Machine-learning estimates, not calculations

We ran estimated r²SCAN on Hf_{i} migration in zinc-blende gallium phosphide (q = +2) and found that its migration barrier is 1.68 eV.

When vacancy-mediated scandium diffusion on the calcium sublattice in fluorite-type calcium fluoride (q = -1) is calculated with estimated r²SCAN, the migration barrier is 2.4 eV.

We ran estimated r²SCAN on Ru_{i} migration in monoclinic hafnia (q = +4) and found that its migration barrier is 3.19 eV.

We ran estimated r²SCAN on K migration by the vacancy mechanism in TaC (space group Fm-3m) (rock-salt, on C's site, paired with a vacancy of C) and found that its migration barrier is 3.78 eV.

We ran estimated r²SCAN on vacancy-mediated chlorine diffusion on the oxygen sublattice in bixbyite yttria (q = +1) and found that its migration barrier is 2.76 eV.

When Ru_{i} migration in zinc-blende boron nitride (q = +1) is calculated with ML-estimated r²SCAN, the migration barrier is 2.04 eV.

We ran ML-predicted HSE on Ag migration by the vacancy mechanism in BAs (space group F-43m) (zinc-blende, on B's site, paired with a vacancy of B, charge +1) and found that its migration barrier is 3.49 eV.

We ran ML-predicted r²SCAN on Ag_{i} migration in θ-aluminum oxide (q = 0) and found that its migration barrier is 0.17 eV.